These calculated values have been blurred a little, so none is exact

approximate hybrid DFT (HSE06) predicts that a complex of lanthanum replacing hafnium and yttrium replacing hafnium in monoclinic HfO2 (space group #14) (remark: the host may rearrange around La_Hf–Y_Hf(0)) has a transition level above valence band (0/-2) of 1.42 eV. approximate hybrid DFT (HSE06) predicts that a complex of boron replacing silicon and the silicon vacancy in 4H-SiC (remark: B_Si–v_Si(-4) may not be converged; B_Si–v_Si can rearrange into a lower defect) has a transition level below conduction band (-3/-4) of 0.36 eV.